These calculated values have been blurred a little, so none is exact.

For F replacing O adjacent to a missing Hf atom in monoclinic ordered Hf0.5Zr0.5O2 (Pc, long-range-ordered alloy) (remark: F_O–v_Hf can rearrange into a lower defect), we find the approximate r2SCAN meta-GGA lowest energy found at a separation of 4.77 Å relative to the nearest-neighbor pair (charge state -3) to be 0.9 eV.
Checked the approximate r2SCAN meta-GGA lowest energy found at a separation of 4.76 Å relative to the nearest-neighbor pair (charge state -3) for Ta on Sn's site next to a vacancy of Sn in rutile SnO2 (P42/mnm) (remark: Ta_Sn–v_Sn can rearrange into a lower defect) and got about 1.71 eV.
For the E_seg (relative to bulk GaAs) for Bi substituting for As at the Al0.25Ga0.75As/GaAs(001) heterointerface (1.56×10¹⁴/cm²), the approximate r2SCAN meta-GGA value is -0.05 eV.
What does approximate r2SCAN meta-GGA give for the metastable E(+/0) - E_VBM of C replacing O adjacent to Ga replacing Hf in monoclinic ordered Hf0.5Zr0.5O2 (Pc, long-range-ordered alloy)? about 2.3 eV.
Method: approximate r2SCAN meta-GGA; property: Eb for (F_O–v_O)^2- formed from F_O^- + v_O^- (positive = bound); structure: F replacing O adjacent to a missing O atom in cubic Y2O3; value: 0.4 eV.
When Si on Ge's site next to a vacancy of Ge in rutile GeO2 (P42/mnm) (remark: the host may rearrange around Si_Ge–v_Ge(0); Si_Ge–v_Ge can rearrange into a lower defect; v_Ge(0) can rearrange into a lower defect; the host may rearrange around v_Ge(0); v_Ge can rearrange into a lower defect) is treated with approximate HSE06 hybrid DFT, the Eb for neutral defects (positive = bound) is about 0.21 eV.
Next is Mn substituting for Al or Ga at the Al0.5Ga0.5As/GaAs(001) interface (1.56×10¹⁴/cm²), where approximate HSE06 hybrid DFT puts the E_seg (relative to bulk Al0.5Ga0.5As) at -0.03 eV.
Method: approximate r2SCAN meta-GGA; property: E_seg (relative to bulk AlN); structure: F as an interstitial at the interface of AlN on GaN(0001) (2.85×10¹⁴ per cm²); value: -0.10 eV.
Turning to the KNbO3/LaSc0.5Al0.5O3 interface, (001) orientation, at the in-plane lattice constant of SrTiO3, the approximate dielectric-dependent hybrid + spin-orbit coupling VBM of KNbO3 relative to LaAl0.5Sc0.5O3 amounts to about 0.07 eV.
The approximate r2SCAN meta-GGA prediction for the E_seg,min of tantalum containing dissolved zinc at 800 kelvin is about -0.95 eV.
